{"compound": "LaNi2Ga2", "space_group": "I4/mmm", "method": "ML-DFT (r2SCAN)", "imaginary part of the interband dielectric function at 5 eV": 7.21}
{"compound": "Zr10Fe6SnAsIr6", "space_group": "Immm, No. 71", "method": "ML-DFT (r2SCAN)", "imaginary part of the interband dielectric function at 5 eV": 12.5}
{"compound": "Ca2AgGa3Hf4", "space_group": "P-4m2", "method": "ML-DFT (r2SCAN)", "imaginary part of the interband dielectric function at 5 eV": 6.49}
{"compound": "La16CoTe15", "space_group": "Im-3m, No. 229", "method": "ML-r2SCAN+rVV10", "imaginary part of the interband dielectric function at 5 eV": 9.1}
{"compound": "Ca2LiAg", "space_group": "P4/mmm", "method": "ML-DFT (r2SCAN)", "imaginary part of the interband dielectric function at 5 eV": 2.49}
{"compound": "Si2AuAl8", "space_group": "P4/mmm, No. 123", "method": "ML-DFT (r2SCAN)", "imaginary part of the interband dielectric function at 5 eV": 4.32}
{"compound": "Zr2SnBi2IrO3", "space_group": "P3m1, No. 156", "method": "ML-r2SCAN+rVV10", "imaginary part of the interband dielectric function at 5 eV": 7.98}
{"compound": "W3Ge", "space_group": "Pm-3n, No. 223", "method": "ML-DFT (r2SCAN)", "imaginary part of the interband dielectric function at 5 eV": 14.9}
{"compound": "SrLa3Y4Cu8", "space_group": "P21/c, No. 14", "method": "ML-DFT (r2SCAN)", "imaginary part of the interband dielectric function at 5 eV": 6.27}
{"compound": "Ag2Ir3PdSi4", "space_group": "P-4m2, No. 115", "method": "ML-DFT (r2SCAN)", "imaginary part of the interband dielectric function at 5 eV": 7.97}
{"compound": "ZrTeS", "space_group": "P63mc, No. 186", "method": "ML-r2SCAN+rVV10", "imaginary part of the interband dielectric function at 5 eV": 9.2}
{"compound": "YPt5Al", "space_group": "P4/mmm", "method": "ML-DFT (r2SCAN)", "imaginary part of the interband dielectric function at 5 eV": 8.6}
{"compound": "Ta12W", "space_group": "R-3m, No. 166", "method": "ML-DFT (r2SCAN)", "imaginary part of the interband dielectric function at 5 eV": 11.6}
{"compound": "Ca2Mn2Ni3Sn5Rh", "space_group": "I4/mmm, No. 139", "method": "ML-DFT (r2SCAN)", "imaginary part of the interband dielectric function at 5 eV": 7.83}
{"compound": "InCaSe", "space_group": "R-3m, No. 166", "method": "ML-r2SCAN+rVV10", "imaginary part of the interband dielectric function at 5 eV": 6.49}
{"compound": "LaAuSn2", "space_group": "P21/m, No. 11", "method": "ML-DFT (r2SCAN)", "imaginary part of the interband dielectric function at 5 eV": 6.95}
{"compound": "V3CrCu2SeS6", "space_group": "R3, No. 146", "method": "ML-DFT (r2SCAN)", "imaginary part of the interband dielectric function at 5 eV": 7.51}
{"compound": "ScZn2Ga3", "space_group": "P4/mmm, No. 123", "method": "ML-DFT (r2SCAN)", "imaginary part of the interband dielectric function at 5 eV": 6.20}
{"compound": "Sr3Ca9Au2", "space_group": "Immm, No. 71", "method": "ML-DFT (r2SCAN)", "imaginary part of the interband dielectric function at 5 eV": 2.60}
{"compound": "La2NiZn5", "space_group": "Cmcm, No. 63", "method": "ML-DFT (r2SCAN)", "imaginary part of the interband dielectric function at 5 eV": 6.26}
{"compound": "Sr3Ga3Si2", "space_group": "Cmcm, No. 63", "method": "ML-DFT (r2SCAN)", "imaginary part of the interband dielectric function at 5 eV": 6.34}
{"compound": "SrIn2Zn", "space_group": "R3m, No. 160", "method": "ML-DFT (r2SCAN)", "imaginary part of the interband dielectric function at 5 eV": 3.68}
{"compound": "VRu4Ge3", "space_group": "I4/mmm, No. 139", "method": "ML-DFT (r2SCAN)", "imaginary part of the interband dielectric function at 5 eV": 10.4}
{"compound": "Ca2Au4InAl3", "space_group": "P-4m2, No. 115", "method": "ML-DFT (r2SCAN)", "imaginary part of the interband dielectric function at 5 eV": 5.87}
{"compound": "CaYb4Nb3Fe2Se14", "space_group": "Fd-3m, No. 227", "method": "ML-DFT (r2SCAN)", "imaginary part of the interband dielectric function at 5 eV": 6.88}
{"compound": "Hf3NiSi3", "space_group": "C2/m", "method": "ML-DFT (r2SCAN)", "imaginary part of the interband dielectric function at 5 eV": 10.9}
{"compound": "Ni5ZnHf2", "space_group": "I4/mmm", "method": "ML-DFT (r2SCAN)", "imaginary part of the interband dielectric function at 5 eV": 9.9}
{"compound": "Sr2La3Ga7Fe2Au2", "space_group": "Pm, No. 6", "method": "ML-DFT (r2SCAN)", "imaginary part of the interband dielectric function at 5 eV": 6.88}
{"compound": "Ti5InGe", "space_group": "Ama2", "method": "ML-DFT (r2SCAN)", "imaginary part of the interband dielectric function at 5 eV": 8.01}
{"compound": "La6CTe3S2", "space_group": "R-3m", "method": "ML-r2SCAN+rVV10", "imaginary part of the interband dielectric function at 5 eV": 7.86}
{"compound": "Y3Pd12Bi", "space_group": "P4/mmm, No. 123", "method": "ML-DFT (r2SCAN)", "imaginary part of the interband dielectric function at 5 eV": 9.1}
{"compound": "Y3Al2", "space_group": "P42/mnm, No. 136", "method": "ML-DFT (r2SCAN)", "imaginary part of the interband dielectric function at 5 eV": 7.05}